Machine-learning estimates, not calculations

Within surrogate r²SCAN+rVV10, P6/mmm YCo₅(0001)/I4/mmm Pa(110) is found to have a work of separation of 5.01 J/m². Within surrogate r²SCAN+rVV10, P6₃/mmc Co(101̄0)/P2₁/m Ta₂Se₃(101̄) is found to have a work of separation of 1.29 J/m². Cmcm Hf3AlN(001) on Fd-3m ZnAl2O4(110) was studied in surrogate r²SCAN+rVV10 (remark: this method failed a lab check: work of separation), where its work of separation equals 2.13 J/m². Hf(0001) on a NiGe(111) (MnP type) substrate was studied in surrogate r²SCAN+rVV10 (remark: this method has passed no lab check, and failed one on pairs that react), where its work of separation equals 3.81 J/m². Within surrogate r²SCAN+rVV10, P3̄m1 CaCd₂Sb₂(0001)/P6₃22 BaAl₂O₄(0001) is found to have a work of separation of 1.04 J/m². Within surrogate r²SCAN+rVV10, Pm3̄m TmTl(110)/P6₃/mmc Zr₂InN(101̄0) is found to have a work of separation of 1.6 J/m². Fd3̄m LuIr₂(100)/Pnma Cd₂GeAs₄(001) was studied in surrogate r²SCAN+rVV10 (remark: this method failed a lab check: work of separation), where its work of separation equals 2.83 J/m². F4̄3m TiPtGe(100)/Fm3̄m NaBr(100) was studied in surrogate r²SCAN+rVV10, where its work of separation equals 0.8 J/m². Within surrogate r²SCAN+rVV10, I4/m Ti₅Se₄(110)/I4/m Ta₄N₅(100) is found to have a work of separation of 1.89 J/m². Fm-3m LaMg3(111) on Fm-3m Li2Te(111) was studied in surrogate r²SCAN+rVV10 (remark: this method failed a lab check: work of separation), where its work of separation equals 0.74 J/m². Within surrogate r²SCAN+rVV10, Fm-3m KF(100) on P-3m1 HfS2(0001) is found to have a work of separation of 0.21 J/m². CuPd(110) on a GaN(101̄0) (wurtzite type) substrate was studied in surrogate r²SCAN+rVV10 (remark: this method failed its lab check), where its work of separation equals 2.18 J/m². Fd3̄m LaMg₂(111)/P6₃/mmc Ti₂GaC(0001) was studied in surrogate r²SCAN+rVV10, where its work of separation equals 2.92 J/m². Im3̄m V(111)/Fm3̄m CoSi₂(110) was studied in surrogate r²SCAN+rVV10, where its work of separation equals 4.58 J/m². Within surrogate r²SCAN+rVV10, I4̄2d CuPN₂(101)/Pnma GaO₂H(100) is found to have a work of separation of 0.72 J/m². Pmmn Cu₃Sn(001)/R32 Ni₃S₂(101̄1) was studied in surrogate r²SCAN+rVV10, where its work of separation equals 1.24 J/m². P4₂/nmc Nb₄O₅(100)/Pbam Ru₅Si₃(010) was studied in surrogate r²SCAN+rVV10, where its work of separation equals 3.79 J/m². Within surrogate r²SCAN+rVV10, Pnma SrH₂(100)/R3̄m RbLaO₂(101̄4) is found to have a work of separation of 0.67 J/m². Within surrogate r²SCAN+rVV10, P21/m MoTe2(001) on I4/m Ti5Te4(110) is found to have a work of separation of 0.36 J/m². Within surrogate r²SCAN+rVV10, Pm3̄m Ti₃AlC(100)/Fm3̄m Ca(100) is found to have a work of separation of 1.57 J/m². Within surrogate r²SCAN+rVV10, Ir(111) on an YB₂(101̄1) (aluminium diboride type) substrate (remark: this method has passed no lab check, and failed one on pairs that react) is found to have a work of separation of 4.17 J/m². Within surrogate r²SCAN+rVV10, Pm-3m FeNi3(110) on P-3m1 Sm2O2S(0001) (remark: this method failed a lab check: work of separation) is found to have a work of separation of 2.15 J/m². Within surrogate r²SCAN+rVV10, P6/mmm YSi₂(101̄0)/P4₂/mnm GeO₂(100) (remark: this method failed a lab check: work of separation) is found to have a work of separation of 1.98 J/m². C2/m NbSb₂(001)/I4̄2d SiO₂(110) was studied in surrogate r²SCAN+rVV10 (remark: this method failed a lab check: work of separation), where its work of separation equals 1.87 J/m². Within surrogate r²SCAN+rVV10, P6/mmm ScB₂(0001)/P4mm BaTiO₃(100) (remark: this method failed a lab check: work of separation) is found to have a work of separation of 2.91 J/m². Fm3̄m HgPo(100)/P6₃/mmc PtSn(101̄0) was studied in surrogate r²SCAN+rVV10, where its work of separation equals 1.3 J/m². Within surrogate r²SCAN+rVV10, I4/mcm Ta₂Ni(110)/C2/m In₂Si₂O₇(010) (remark: this method failed a lab check: work of separation) is found to have a work of separation of 3.71 J/m². Within surrogate r²SCAN+rVV10, I4̄2d MgGeP₂(110)/R3̄m NaLuS₂(101̄4) is found to have a work of separation of 0.7 J/m². Within surrogate r²SCAN+rVV10, Fd-3m YNi2(110) on Pm-3m LiTl(110) is found to have a work of separation of 2.17 J/m². Within surrogate r²SCAN+rVV10, Fm3̄m PaN(111)/Pn3̄m Cu₂O(111) (remark: this method failed a lab check: work of separation) is found to have a work of separation of 4.46 J/m². Within surrogate r²SCAN+rVV10, Pm3̄n Mo₃Ge(110)/P6₃/mmc Co(0001) is found to have a work of separation of 4.22 J/m². I4/mmm Bi₂O₂Se(103)/R3̄m NaRhO₂(101̄4) was studied in surrogate r²SCAN+rVV10, where its work of separation equals 1.09 J/m².